Estimated by a model fitted to DFT

Compound; System; Functional; Remark; Position of the 0/-1 level above the VBM [eV]
m-HfO2; Nb substituting for Hf and a single Na interstitial on neighbouring sites; ML-predicted HSE06; shallow levels aren't counted; 5.64